Surrogate-model predictions for real and hypothetical materials:

## Al2SnY4La in R-3m
ML-r2SCAN results
interband ε2 (5 eV): 5.64

## Nb3Ta2Ti2 in C2/m
ML-r2SCAN results
interband ε2 (5 eV): 15.9

## AuRh2Ni in R-3m
ML-r2SCAN results
interband ε2 (5 eV): 4.86

## La3CaAs4 in Pm-3m
ML-r2SCAN+rVV10 results
interband ε2 (5 eV): 8.15